Estimates, from a fitted model

Typical ML-estimated index of refraction of Ca2O6TaY: 1.98